These calculated values have been blurred a little, so none is exact.

For the rhombohedral Ti2O3 (01-12)/ferroelectric orthorhombic HfO2 (210) interface (remark: this method failed a lab check: a barrier's change between two metals on one substrate), we find the approximate r²SCAN+rVV10 with HSE06 band edges E_F − E_v at the interface to be about 4.02 eV.
For the (F_O + Ga_Ge) complex in tetragonal germania, the association energy (energy cost of separating the pair) for neutral defects at the approximate HSE level of theory is about 3.34 eV.
In this work, the work of separation W_sep without relaxation for Rh3Fe on amorphous SiO2 (remark: a learned potential made the glass) at the approximate r²SCAN level is about 0.28 J m-2.
Within approximate PBE0, the association energy (energy cost of separating the pair) for Al_Hf^{-1} + Sr_Hf^{-2} ⇌ (Al_Hf-Sr_Hf)^{-3} for the (Al_Hf + Sr_Hf) complex in HfZrO4 (HZO) (Pc, ordered alloy structure) comes to 0.01 eV.
The entry for Mo0.75W0.25Se2 on PtSe2 records the approximate r²SCAN+rVV10 with HSE06 band edges conduction band offset ΔE_c (positive if lower in PtSe2) as 0.65 eV.
What does approximate r²SCAN give for the association energy (energy cost of separating the pair) for O_F^{+1} + F_i^{0} ⇌ (O_F-F_i)^{+1} of O on F's site next to interstitial F in CaF2 (Fm-3m) (remark: O_F–F_i(+1) has rearranged away from the named sites; the host may rearrange around O_F(+1))? 1.7 eV.
At the approximate r²SCAN level, the 3D migration barrier for Au hopping between interstitial positions in fluorite-type calcium fluoride (Fm-3m, singly positive) is about 1.14 eV.
Next is Fe hopping between interstitial positions in rhombohedral yttrium oxyfluoride (R-3m, singly positive, unpaired electrons: 3), where approximate r²SCAN puts the 3D migration energy E_m (upper bound) at 3.36 eV.
Modelling the (V_As + V_B) complex in cubic boron arsenide (remark: v_As–v_B can rearrange into a lower defect; v_As(0) can rearrange into a lower defect) with approximate HSE, one finds that the association energy (energy cost of separating the pair) for neutral defects is 2.43 eV.
For a vertical GeH/MoSi2N4 heterostructure of monolayers, the conduction band offset ΔE_c (positive if lower in MoSi2N4) expected from approximate r²SCAN+rVV10 with HSE06 band edges is 0.2 eV.
Note on the (V_Si + H_i) complex in sinoite (disilicon dinitride oxide) (remark: the host may rearrange around v_Si–H_i(+1); the host may rearrange around v_Si–H_i(-1)): (+1/−1) transition level above the valence band with approximate r²SCAN is about 1.13 eV.
Checked the approximate r²SCAN solute segregation energy ΔE_seg referenced to a bulk-like site in Si for the GaP/Si(001) heterojunction with Al replacing an interfacial Si atom (areal density 1.69 × 10¹⁴ cm⁻²) and got about -1.06 eV.
Approximate HSE interfacial segregation energy relative to bulk Si0.5Ge0.5 for substitutional Ga on Ge or Si sites at the Si0.5Ge0.5/Si(001) interface (areal density 1.69 × 10¹⁴ cm⁻²) (remark: the alloy is an ordered stand-in): 0.09 eV.
With exchange and correlation described by approximate HSE06+SOC, the valence band offset ΔE_v (positive if lower in Al0.1875Ga0.8125As) for AlP0.875Sb0.125/Al0.1875Ga0.8125As on GaAs(001) is about -0.40 eV.
For tetragonal BaS3 (100) covered by tetragonal Rb2HgO2 (001), we find the approximate r²SCAN+rVV10 with HSE06 band edges conduction band offset ΔE_c (positive if lower in BaS3) to be about 2.70 eV.
For a system consisting of Ni alloyed with H (T = 550 K), the approximate r²SCAN free energy of solute segregation to grain boundaries is -0.44 eV.
Q: What is the approximate r²SCAN 3D migration energy E_m (upper bound) for Sn hopping between interstitial positions in rutile titania (P4_2/mnm, net charge +4)? A: about 1.6 eV.
When the (P_Te + V_Te) complex in cubic zinc telluride (remark: P_Te–v_Te can rearrange into a lower defect; v_Te can rearrange into a lower defect) is treated with approximate HSE, the association energy (energy cost of separating the pair) for neutral defects is 1.39 eV.
